Rough figures, taken from calculations and perturbed at random

approximate HSE06 predicts that C on O's site next to Sr on Hf's site in polar orthorhombic HfO2 (remark: C_O–Sr_Hf(+5) has rearranged away from the named sites; C_O–Sr_Hf(+5) may not be converged; the host may rearrange around C_O(+6); C_O(+6) may not be converged; the host may rearrange around Sr_Hf(+2)) has a Fermi-level-dependent binding energy at the host's own trapped hole's level of 0.51 eV.

approximate HSE06 predicts that a nearest-neighbor pair of a V_Mg vacancy and a Sc_Mg substitution in rock-salt MgO has a +2/+1 charge-state transition energy above the VBM of -0.16 eV.

approximate HSE06 predicts that N in place of one O atom in bixbyite In2O3 (remark: N_O(+5) may not be converged) has a E(+5/+4) − E_VBM of 0.07 eV.

approximate HSE06 predicts that the nearest-neighbour configuration of the O-on-C substitution and C occupying one Si site in 3C-SiC has a binding energy, neutral complex from neutral partners of 1.96 eV.